ML estimates for materials that may not exist:

formula & space group & method & remark & result \\
\hline
PdSn4 on c-BN(110) & - & ML-r2SCAN with HSE06 band edges & this method failed a lab check & n-type Schottky barrier 2.25 eV \\
PtPb$_{4}$ on InGaP$_{2}$(110) & - & ML-r²SCAN & - & specific interface energy γ$_{i}$ 0.59 J/m2 \\
BaSc$_{2}$Zn$_{4}$Mo$_{2}$Ru$_{4}$(0 1 1) & P2$_{1}$/c & ML-r²SCAN & - & vacuum work function 3.17 eV \\
P6/mmm ZrB$_{2}$(11$\bar{2}$0)/Pn$\bar{3}$m Cu$_{2}$O(110) & - & ML-r2SCAN+rVV10 with HSE06 band edges & this method failed a lab check & n-type Schottky barrier 0.85 eV \\